At the ML-r2SCAN, quasi-harmonic to first order level, orthorhombic ZrRu [Pnma, #62] shows a mean linear thermal expansion coefficient at room temperature from r2SCAN of 7.3 ppm/°C.

At the ML-r2SCAN, quasi-harmonic to first order level, H2Si2O3 [R-3] shows a mean linear thermal expansion coefficient at room temperature from r2SCAN of 18.6 ppm/°C.

At the ML-r2SCAN, quasi-harmonic to first order level, tetragonal Co<sub>9</sub>Ge<sub>4</sub>P<sub>2</sub> [I-42m, #121] shows a mean linear thermal expansion coefficient at room temperature from r2SCAN of 11.2 ppm/°C.

According to ML-r2SCAN, quasi-harmonic to first order, hexagonal Fe<sub>2</sub>Al<sub>27</sub>La<sub>3</sub>P<sub>4</sub> [P6/mmm, #191] has a mean linear thermal expansion coefficient at room temperature from r2SCAN of 13.6 ppm/°C.

At the ML-r2SCAN level, hexagonal Au<sub>5</sub>Rh<sub>12</sub>Ni<sub>8</sub> [P6<sub>3</sub>22, #182] shows a mean linear CTE at room temperature of 11.3 ppm/°C.

At the ML-r2SCAN+rVV10, quasi-harmonic to first order level, rhombohedral ZnLi<sub>4</sub>N<sub>2</sub> [R3m, #160] shows a mean linear thermal expansion coefficient at room temperature from r2SCAN of 20.6 ppm/°C.

According to ML-r2SCAN, quasi-harmonic to first order, hexagonal ZnCd<sub>2</sub>Ni<sub>3</sub> [P6<sub>3</sub>/mmc, #194] has a mean linear thermal expansion coefficient at room temperature from r2SCAN of 14.7 ppm/°C.

According to ML-r2SCAN, tetragonal AlCd<sub>2</sub>AgS<sub>4</sub> [I-42m, #121] has a mean linear CTE at room temperature of 5.1 ppm/°C.

At the ML-r2SCAN, quasi-harmonic to first order level, Fe5LuP3 [Pnma] shows a mean linear thermal expansion coefficient at room temperature from r2SCAN of 11.4 ppm/°C.

According to ML-r2SCAN+rVV10, PbGaTe2 [R3m] has a mean linear CTE at room temperature of 13.3 ppm/°C.

According to ML-r2SCAN, YCl3 [Pnma] has a mean linear CTE at room temperature of 20.0 ppm/°C.

At the ML-r2SCAN level, tetragonal ZrSrN<sub>2</sub> [P4/nmm, #129] shows a mean linear CTE at room temperature of 7.8 ppm/°C.